# Values estimated by a neural network for possibly hypothetical materials (not first-principles results)

ML-r2SCAN+rVV10 with HSE06 band edges predicts that the KMgF3(110)/Al(111) interface has an n-type Schottky barrier height of 2.50 eV.